Predictions of a model fitted to DFT for materials that may not exist (not simulated directly):

crystal; space group; system; functional; remark; acceptor ionization energy (0/1−) [eV]
silicon (Si); Fd-3m; substitutional boron (BSi); ML-r²SCAN with HSE06 band edges; further charges may be stable; 0.0
YZnAsO; R-3m; Y vacancy; ML-r²SCAN with HSE06 band edges; further charges may be stable; 0.0
CuCd2GaSe4; Pmn2_1; cadmium vacancy (VCd); ML-hybrid DFT (HSE06); further charges may be stable; 0.2
CdZn4Te4Se; Imm2; nitrogen-for-tellurium substitution (NTe); ML-DD-RSH-CAM; further charges may be stable; 0.1
MgTi2O2(PO4)2; P2_1/c; aluminum-for-titanium substitution (AlTi); ML-r²SCAN with HSE06 band edges; further charges may be stable; 1.9
HfMg3Ag2Te6; C2/m; interstitial hydrogen atom (H_i); ML-DD-RSH-CAM; further charges may be stable; 0.4
MgAl2S4; Pnma; N on S's site; ML-hybrid DFT (HSE06); further charges may be stable; 0.8
hafnium oxide (HfO2); Pca2_1; aluminum-for-hafnium substitution (AlHf); ML-DFT (r2SCAN); further charges may be stable; 1.0
ordered Ge0.25Si0.75O2; P3_221; nitrogen-for-oxygen substitution (NO); ML-r²SCAN with HSE06 band edges; further charges may be stable; 3.6
Zr2Pt2GaBi; I-42d; tin-for-bismuth substitution (SnBi); ML-r²SCAN with HSE06 band edges; further charges may be stable; 0.0
Mg4Nb2O9; P-3c1; tungsten-for-niobium substitution (WNb); ML-hybrid DFT (HSE06); further charges may be stable; 4.5
MgCd2ZnTe4; I-4; selenium-for-tellurium substitution (SeTe); ML-DD-RSH-CAM; further charges may be stable; 2.5
KCdSb; P4/nmm; oxygen-for-antimony substitution (OSb); ML-r²SCAN+rVV10 with HSE06 band edges; further charges may be stable; 0.3
silicon carbide (SiC); R3m; aluminum-for-carbon substitution (AlC); ML-hybrid DFT (HSE06); further charges may be stable; 2.1
TlAgMgHgS4; I-4; magnesium vacancy (VMg); ML-DD-RSH-CAM; further charges may be stable; 1.0
La2MgTe4; Fd-3m; lanthanum-on-tellurium antisite (LaTe); ML-r²SCAN+rVV10 with HSE06 band edges; further charges may be stable; 1.7
brownmillerite Sr2ScGaO5; -; nickel-for-strontium substitution (NiSr); ML-DD-RSH-CAM; further charges may be stable; 4.3
CaCoAlO4; Pnma; lithium-for-calcium substitution (LiCa); ML-hybrid DFT (HSE06); further charges may be stable; 0.8
hafnium disulfide (HfS2); P-3m1; nitrogen-for-sulfur substitution (NS); ML-hybrid DFT (HSE06); further charges may be stable; 0.0
Li8CeSe6; R-3; Li on Ce's site; ML-r²SCAN with HSE06 band edges; further charges may be stable; 0.8
Li5PaS5; C2/m; sulfur vacancy (VS); ML-r²SCAN+rVV10 with HSE06 band edges; further charges may be stable; 2.9
Zn2TaN3; Cmc21; Al on Zn's site; ML-hybrid DFT (HSE06); further charges may be stable; 3.4
ZnSiAsP; I2_12_12_1; lithium-for-zinc substitution (LiZn); ML-r²SCAN with HSE06 band edges; further charges may be stable; 0.0
Zn2SnSe4; I-4; Li on Zn's site; ML-r²SCAN+rVV10 with HSE06 band edges; further charges may be stable; 0.1